# A fitted model's guesses for real and hypothetical materials

Crystal, Functional, Specific mass [g/cm³]
As38Ge9Ga8S45 glass, an ML model of a learned potential, 3.5
amorphous As29Ga5S47Te19, an ML model of a learned potential, 3.8
Si23As14Se63 glass, an ML model of a learned potential, 3.4
amorphous As55Si15Se30, an ML model of a learned potential, 3.9
Si32Se34Te34 glass, an ML model of a learned potential, 3.7
amorphous Si45Sc38Al17 oxide, an ML model of a learned potential, 2.9
33.3Y2O3–29.6Al2O3–22.2La2O3–14.8SiO2 glass (mol%), an ML model of a learned potential, 4.7
amorphous Cd53Mg42Ti5 oxide, an ML model of a learned potential, 4.1
Sc0.6Al0.4O0.879N0.414 glass, an ML model of a learned potential, 3.6
amorphous Ge61Mg39 oxynitride with 35% N, an ML model of a learned potential, 3.7
71SiO2–29Sc2O3 glass (mol%), an ML model of a learned potential, 2.9
amorphous Sb83Sr17 oxynitride with 13% N, an ML model of a learned potential, 4.9